Task: estimate the ML-DFT-r2SCAN result for a (0 1 0)-oriented surface of monoclinic Ca2 Na5 O16 P4 Sc1 (Cc, #9).
Answer: surface energy γ 0.86 J m⁻²

Q: What does ML-DFT-r2SCAN give for crystalline Mo3TaC4 on amorphous Al2O3 (remark: a learned potential made the glass; this method failed a lab check)?
A: The effective metal work function is 4.13 eV.

Q: What does ML-HSE06 + SOC give for the In0.25Ga0.75As0.4375P0.5625/ZnSe interface on InP(001) (remark: this method failed a lab check)?
A: The conduction band offset ΔEc (positive if lower in In0.25Ga0.75As0.4375P0.5625) is 0.23 eV.

Q: What does ML-r²SCAN+rVV10 give for the (001) surface of HgP3Se4 (Pmma)?
A: The surface energy γ is 0.19 J m⁻².

Q: What does ML-DFT-HSE06 give for a selenium dopant on a nitrogen site (SeN) in trigonal Ga1 N4 Sc1 Zn1 Zr1 (P3m1, #156) (remark: further charges may be stable)?
A: The charge-state transition level (+/0) referenced to the VBM is 2.48 eV.

Task: estimate the ML-DFT-r2SCAN result for a-SiO2/(Sr,Sn)Ox/a-HfO2 (Sr:Sn = 75:25 in the interlayer) (remark: a learned potential made the glass; this method failed a lab check; the HfO2 is largely crystalline).
Answer: ΔVth -0.914 V

Q: What does ML-r²SCAN with HSE06 band edges give for the Ta3Sb/Ge(001) contact (remark: this method failed a lab check)?
A: The electron barrier height is 0.60 eV.

Q: What does ML-DFT-r2SCAN give for monoclinic Ca1 O6 Sr1 Zn4 (C2/c, #15)?
A: The me* is 0.33 m₀.